None of the values below was calculated or measured; each is a machine-learned estimate of what the named method would yield. Some random noise has been added.

The estimated r2SCAN+rVV10 number for the film-substrate work of separation (including relaxation, with the impurity remaining on the surface where it is more stable) of Cd(0001)/V-ended cubic perovskite-type SrVO3(001) with 12.3 atoms/nm² of Cl between film and substrate (remark: this method has passed no lab check, and failed one on pairs that react) is 1.00 J/m2.
Our estimated r2SCAN estimate of the film-substrate work of separation (including relaxation, with the impurity remaining on the surface where it is more stable) for the Ti(0001)/ScN(001) (rock salt structure) interface with N impurities at 4.0e14 cm⁻² (remark: not checked against measurements) is about 3.1 J/m².
Next is the Cr(110)/rock salt-type MgO(001) junction incorporating 8.8 Zr atoms per square nanometre (remark: not checked against measurements), where estimated r2SCAN puts the separation energy per unit area (after relaxation, impurity kept on the side that minimizes the energy) at 0.79 J/m².
For Ag(111) on Al-ended Ti2AlC(0001) (211 MAX structure) with 4.7e14 O atoms per square centimetre where the two meet (remark: not checked against measurements), the estimated r2SCAN relaxed film-substrate work of separation is about 1.7 J/m2.
The estimated r2SCAN+rVV10 number for the relaxed work of separation of CuPd(110)/RuO2(100) (rutile structure) with an amount of H equivalent to 0.56 ML between film and substrate (remark: this method has passed no lab check, and failed one on pairs that react) is about 1.20 J/m2.
This section concerns TiN(001) on BaO-ended BaTiO3(001) (cubic perovskite structure) with 8.8 C atoms per square nanometre between them (remark: this method failed a lab check: a work of adhesion's change between two substrates), whose work of separation (relaxed, with the impurity staying on whichever surface gives the lower energy) in estimated r2SCAN+rVV10 is 0.5 J/m².
Note that the estimated r2SCAN interfacial work of separation (both surfaces relaxed, impurity retained by the one that binds it more strongly) for the Ir(111)/spinel-type ZnGa2O4(001) boundary decorated with O at a coverage of 0.29 ML (remark: not checked against measurements) is 0.3 J/m2.
If you need the relaxed film-substrate work of separation for a layer of CuZn(110) on a substrate of CoSi(110) (FeSi structure) with an amount of O equivalent to 3/4 ML sandwiched between them (remark: this method has passed no lab check, and failed one on pairs that react), estimated r2SCAN+rVV10 gives about 1.1 J/m2.
What does estimated r2SCAN give for the separation energy per unit area (after relaxation, impurity kept on the side that minimizes the energy) of In(101) bonded to Al-ended V2AlC(0001) (211 MAX structure) with 4.6 atoms/nm² of B in between (remark: not checked against measurements)? 0.8 J/m².
Estimated r2SCAN puts the relaxed work of adhesion for Ti-ended aluminium diboride-type TiB2(0001) coated with Cu(111), with Cl at a dose of 5.6e14 cm^-2 at the boundary (remark: not checked against measurements) at 0.0 J/m2.
Note on an overlayer of Au(111) on SrO-ended SrTiO3(001) (cubic perovskite structure) with 5.5 C atoms per square nanometre at the buried interface (remark: this method failed a lab check: a work of adhesion's change between two substrates): interfacial work of separation (both surfaces relaxed, impurity retained by the one that binds it more strongly) with estimated r2SCAN+rVV10 is 0.6 J/m².
